{"formula": "V2CrNi", "sg": "P4/mmm", "xc": "ML-r2SCAN", "plasma frequency [eV]": 4.06}
{"formula": "ZrCoF6(21-30) slab", "sg": "R-3, no. 148", "case": "from the bulk band edges", "xc": "ML-r²SCAN+U", "valence band maximum below the vacuum level [eV]": 8.16}
{"formula": "Co (0001)/Mo-terminated SrMoO3 (001) stack", "xc": "ML-r²SCAN+rVV10", "remark": "this method failed a lab check", "work of separation (WoS) [J m⁻²]": 2.32}
{"formula": "Pd2CuTlSrF10", "sg": "P312, no. 149", "xc": "ML-r²SCAN+rVV10", "modulus of rigidity (G) [GPa]": 13.9}
{"formula": "RhIrSnNiMn2Sc", "sg": "F-43m, no. 216", "xc": "ML-r2SCAN", "plasma frequency [eV]": 3.94}
{"formula": "Fe2Ti", "sg": "Pbcn", "xc": "ML-r2SCAN", "average linear thermal expansion coefficient at 300 K [×10⁻⁶ K⁻¹]": 9.2}
{"formula": "V2Si2Pd9", "sg": "P-6m2", "xc": "ML-r2SCAN", "bulk modulus B_0 [GPa]": 179}
{"formula": "Al4Ga5P5Ir6", "sg": "P-3m1, no. 164", "xc": "ML-r2SCAN", "E_f [eV atom⁻¹]": -0.58}
{"formula": "Bi2Te3 (0001)/La2TiO5 (001)", "xc": "ML-r²SCAN+rVV10", "remark": "this method failed a lab check", "work of interfacial separation [J m⁻²]": 0.34}
{"formula": "NbLaO4", "sg": "Pnna, no. 52", "xc": "ML-r2SCAN", "modulus of rigidity (G) [GPa]": 43.3}
{"formula": "Bi2Se3", "sg": "R-3m, no. 166", "case": "vacancy-mediated Bi self-diffusion, ion charge: 3, path: the easiest", "xc": "ML-HSE06 on a learned potential's paths", "migration energy [eV]": 1.25}
{"formula": "Os (0001)/MgAl2O4 (001) stack", "xc": "ML-r²SCAN+rVV10 with HSE06 band edges", "electron Schottky barrier [eV]": 3.67}
{"formula": "NbIr/InGaAs2 (001)", "xc": "ML-r²SCAN with HSE06 band edges", "remark": "this method failed a lab check", "electron Schottky barrier [eV]": -0.09}
{"formula": "Fm-3m RbBr(100) on P63/mmc MoTe2(0001)", "xc": "ML-r²SCAN+rVV10 with HSE06 band edges", "valence-band edge of RbBr above that of MoTe2 [eV]": -1.58}
{"formula": "ZnMgTe2", "sg": "I-42d, no. 122", "case": "N substitutional on Te (N_Te)", "xc": "ML-HSE06", "remark": "further charges may be stable", "(1-/0) CTL above the VBM [eV]": 0.16}
{"formula": "SnAlYO5", "sg": "Pbam, no. 55", "xc": "ML-r2SCAN", "remark": "without LO-TO splitting", "highest-frequency Γ mode without LO–TO splitting [1/cm]": 818}
{"formula": "amorphous (Al2O3)0.94(Sc2O3)0.06", "xc": "ML-HSE06", "remark": "a learned potential made the glass", "estimated band gap including tail states [eV]": 5.28}
{"formula": "In8FeMn3Cu4O20", "sg": "P-6m2, no. 187", "xc": "ML-r²SCAN+U and HSE06", "static dielectric constant": 11.3}
{"formula": "Fd-3m Y2Ti2O7(100) on P-4m2 InGaP2(112) [zincblende (110)]", "xc": "ML-r²SCAN+rVV10 with HSE06 band edges", "valence-band edge of Y2Ti2O7 above that of InGaP2 [eV]": -2.87}
{"formula": "MgAg2GeSe4", "sg": "I-4, no. 82", "case": "vanadium substitutional on Ge", "xc": "an ML model of the study of a defect (r²SCAN+rVV10, against HSE06's band edges)", "remark": "further charges may be stable", "ΔH_f of the defect at E_F = E_VBM + E_g/2 in its most favorable growth limit [eV]": 0.86}
{"formula": "amorphous (HfO2)0.694(Al2O3)0.176(ZrO2)0.129", "xc": "ML-r²SCAN+rVV10", "remark": "a learned potential made the glass", "Young's modulus of elasticity [GPa]": 153}
{"formula": "AlLaTe2", "sg": "Pm, no. 6", "case": "Al_La + La_Al antisite pair, charge: 0", "xc": "ML-r2SCAN", "defect formation energy E_form of a closely spaced antisite pair [eV]": 2.82}
{"formula": "Pt2HoSi(210) slab", "sg": "Pnma, no. 62", "xc": "ML-RPBE", "RPBE adsorption energy of S [eV]": -1.57}
{"formula": "KBa3Sn2NbO10", "sg": "P4/nmm", "xc": "ML-HSE06", "estimated bandgap [eV]": 3.62}
{"formula": "WPb2Se2S4", "sg": "Fdd2", "xc": "ML-HSE06", "estimated bandgap [eV]": 1.07}
{"formula": "Y3Bi on amorphous HfO2 with 2 O/nm² between them", "xc": "ML-r2SCAN", "remark": "a learned potential made the glass; this method failed a lab check", "effective workfunction Φ_eff [eV]": 3.30}
{"formula": "Ta2MgLiHO4", "sg": "P-6c2, no. 188", "xc": "ML-HSE06", "estimated bandgap [eV]": 2.57}
{"formula": "Cu2HgSiTe3S", "sg": "Cm", "case": "Er on Hg's site", "xc": "ML-r²SCAN+rVV10 with HSE06 band edges", "remark": "further charges may be stable; 4f levels left out", "(0/1+) CTL above the VBM [eV]": 0.78}
{"formula": "Rb2CdZn4As4", "sg": "Cmcm", "case": "(100) surface", "xc": "ML-r2SCAN", "valence band maximum below the vacuum level [eV]": 3.02}
{"formula": "La2CF2", "sg": "P-3m1, no. 164", "xc": "ML-r2SCAN", "m_e* [mₑ]": 0.65}
{"formula": "TiCl6(11-1) slab", "sg": "P-1, no. 2", "xc": "ML-r²SCAN+rVV10", "valence band maximum below the vacuum level [eV]": 7.52}
{"formula": "amorphous (Al2O3)0.496(Li2O)0.214(SrO)0.291", "xc": "ML-r²SCAN+rVV10", "remark": "a learned potential made the glass", "Young's modulus of elasticity [GPa]": 94}